A fitted model's guesses for known or invented materials (not simulated directly)

Formula & Symmetry & Theory & Predicted bandgap energy [eV] \\
\hline
CaSr₁₂Ba₃ & P4/mmm, #123 & ML-r2SCAN & 0.00 \\
FeMnGdO₅ & Pbam, #55 & ML-r2SCAN & 0.94 \\
YHfSiO₈P & P4/nmm, #129 & ML-r2SCAN & 5.45 \\
NbNi9AlSi & P63mc & ML-r2SCAN & 0.00 \\